Properties predicted by machine learning (not calculations):

a-Al$_{2}$O$_{3}$ with a crystalline TiW overlayer, with 7 interfacial O atoms per nm² by ML-DFT (r2SCAN) (remark: a learned potential made the glass) → rigid work of separation 2.34 J/m^2